Values estimated by a neural network (not calculations)

We ran ML-r²SCAN with HSE06's shift on amorphous hafnium silicon oxynitride (Si/(Hf+Si) = 0.22, N/(N+O) = 0.14) (remark: a learned potential made the glass; this method failed a lab check) and found that its estimated Tauc gap is 4.45 eV.
When a Ta₂CuAl₃(112̄3) slab (R3̄m) is calculated with ML-DFT-r2SCAN, the surface energy is 2.37 J/m².
When a CsAl₂Br₆F(100) slab (Pa3̄) is calculated with ML-DFT-r2SCAN, the ionization potential is 7.42 eV.
We ran ML-DFT-r2SCAN on Ca4O2(CO4) (P-3) (at 300 K) and found that its isotopically pure lattice thermal conductivity is 2.63 W/(m K).
When the interface of InₓAl₁₋ₓN (x = 0.1875) with In₀.₅₆₂₅Ga₀.₄₃₇₅As₀.₈₁₂₅P₀.₁₈₇₅ on a (001) GaAs substrate is calculated with ML-HSE06 + spin-orbit coupling (remark: this method failed a lab check), the hole barrier from the first layer into the second is -1.28 eV.
When a CoGa(110) slab (Pm3̄m) is calculated with ML-RPBE, the adsorption energy of H by RPBE is -0.26 eV.
We ran ML-r²SCAN+rVV10 with HSE06 band edges on S on Se's site in Mg5Se4S (P21/m) (remark: further charges may be stable) and found that its transition level above valence band (+1/0) is 0.01 eV.
We ran ML-DFT-r2SCAN on K2Li3AlO4 (P21/c) and found that its shear modulus is 36.2 GPa.